ML estimates for known or invented materials.

When the (001) face of Ba2Zr2MnAl4SeO15 [P-1] is calculated with ML-RPBE, the adsorption energy of N by RPBE is 2.26 eV.